Compound & Method & Remark & Change in threshold voltage [V] \\
\hline
a-SiO$_{2}$/InO_x/a-HfO$_{2}$ (10.9×10¹⁴ In atoms/cm² in the interlayer) & ML-r2SCAN & a learned potential made the glass; this method failed a lab check; the HfO2 is largely crystalline & -0.168 \\
amorphous SiO$_{2}$/HfO$_{2}$ gate stack with 50% Ge–50% Sc oxide dipole layer & ML-r2SCAN & a learned potential made the glass; this method failed a lab check; the HfO2 is largely crystalline & -0.090 \\